an ML model of a learned potential gives non-crystalline GaGeSiAsSe (atomic ratio Ga:Ge:Si:As:Se = 48:11:4:22:15) a density ρ of 4.75 g/cm3. an ML model of a dielectric-dependent hybrid with spin–orbit coupling gives a BiLuO3/CaZrO3 heterostructure, coherently strained to (001)-oriented SrTiO3 (remark: this method failed a lab check) a valence-band offset (BiLuO3 minus CaZrO3) of 1.49 eV. ML-r2SCAN predicts that LaCoSb3 (lanthanum cobalt antimonide) (Cmmm) has an estimated energy gap of 0.00 eV. ML-r2SCAN gives Y8CrGe3Ru2C2 (P4/nmm) a ρ(300 K) of 93 micro-ohm cm. ML-r2SCAN predicts that the Ag-Sn compound AgSn4 (P4/nbm) has a G of 11.1 GPa. ML-r²SCAN+rVV10 with HSE06 band edges gives monolayer PdSe2/VSe2 (remark: this method failed a lab check) an n-type barrier height of 1.44 eV. ML-r2SCAN predicts that V2As4O11 (P-1) has a bulk modulus B0 of 29.5 GPa. ML-r2SCAN gives HfRh on Si(110), with segregated Ga an interfacial energy σ of 0.18 J m⁻². ML-r2SCAN predicts that NaGaCl4 (P-42c) has a high-frequency dielectric constant ε∞ (r2SCAN) of 2.55. ML-r2SCAN predicts that Ca2V2O7 (calcium vanadium oxide) (C2/c) has a high-frequency dielectric constant ε∞ of 3.38. ML-r2SCAN gives the Nb-Ru-Ag compound NbRu2Ag (P4/mmm) a G of 101 GPa. ML-r²SCAN+rVV10 predicts that Pm-3n V3Sn (111) grown on Fm-3m NaBr (100) (remark: this method failed a lab check) has an interface separation energy of 0.70 J m⁻². ML-r²SCAN+rVV10 with HSE06 band edges gives monolayer MoS2 on Pt(111) (remark: this method failed a lab check) an n-type barrier height of 0.88 eV. ML-HSE06 with spin–orbit coupling gives In0.3125Ga0.6875P/Al0.9375Ga0.0625As on Al0.375Ga0.625As0.75P0.25(110) (remark: this method failed a lab check) a valence-band offset (In0.3125Ga0.6875P minus Al0.9375Ga0.0625As) of 0.00 eV. ML-r2SCAN predicts that Rh2Si (rhodium silicide) (Pnma) has a G of 83 GPa. ML-r2SCAN predicts that the Ga-Bi-Pd-Pt compound GaBiPd3Pt3 (Imm2) has a plasma frequency ωp of 3.46 eV. an ML model of a dielectric-dependent hybrid with spin–orbit coupling predicts that β-Al0.5Ga1.5O3/β-Al0.75In0.25GaO3 on β-Al1.5Ga0.5O3(−201) (remark: this method failed a lab check) has a conduction-band offset (β-Al0.75In0.25GaO3 minus β-Al0.5Ga1.5O3) of 0.10 eV. ML-r2SCAN predicts that a neutral V_Mg center in Mg-Na-Os compound MgNaOs (Imma) (Mg-rich chemical potentials) has an energy of formation of 1.53 eV. ML-HSE06 predicts that interstitial H in Sr4Ca2Ti6WO21 (Cmce) (remark: further charges may be stable) has a transition level ε(0/1−) measured from the VBM of 3.71 eV. ML-HSE06 gives Mn3SiSe5 (I-4m2) an estimated energy gap of 1.89 eV. ML-r²SCAN+rVV10 predicts that Bi2IrO7 (bismuth iridium oxide) (Pc) has a formation energy per atom of -0.92 eV atom⁻¹. ML-r²SCAN with HSE06 band edges gives an Y_Ba center in Ba3SrZn2Mo2O12 (R3m) (at the chemical potential limit most favorable to the defect) (remark: further charges may be stable) a formation energy with the Fermi level at midgap of 0.20 eV. ML-r²SCAN with HSE06's shift predicts that non-crystalline InTeSe (atomic ratio In:Te:Se = 44:22:34) (remark: a learned potential made the glass; this method failed a lab check) has an estimated Tauc gap energy ET of 0.92 eV. ML-r²SCAN+rVV10 with HSE06 band edges predicts that a P-3m1 La2O2S (0001)/Immm RbO (011) stack has a valence-band offset (La2O2S minus RbO) of -2.07 eV. ML-r2SCAN gives the Ba-Pt-Zn compound BaPt2Zn4 (I4/mmm) an estimated energy gap of 0.00 eV. ML-r2SCAN predicts that the (10-13) surface of Ca5MgO6 (P-3m1) (from the bulk band edges) has a valence band maximum below the vacuum level of 4.37 eV. ML-r2SCAN gives NaPtRhO4 (P21/m) (remark: without LO-TO splitting) a highest-frequency Γ mode without LO–TO splitting of 616 cm^-1. ML-r2SCAN predicts that Nb3YSn2C2 (niobium yttrium tin carbide) (P3m1) has a bulk modulus B0 of 144 GPa. ML-HSE06 with spin–orbit coupling predicts that Al0.75Ga0.25N/In0.0625Al0.9375N on AlN(10−10) (remark: this method failed a lab check) has a valence-band offset (Al0.75Ga0.25N minus In0.0625Al0.9375N) of 0.06 eV. ML-r²SCAN with HSE06 band edges predicts that a Ga_Ca center in CaGa2O4 (calcium gallium oxide) (P21/m) (at the chemical potential limit most favorable to the defect) (remark: further charges may be stable) has a formation energy with the Fermi level at midgap of 1.36 eV. ML-GW (G0W0 from r²SCAN) gives LiMgCd3InO6 (Fdd2) an estimated energy gap of 2.31 eV. ML-r²SCAN with HSE06 band edges predicts that the Ge (110)/Rh2Ge interface (remark: this method failed a lab check) has an n-type barrier height of 0.59 eV.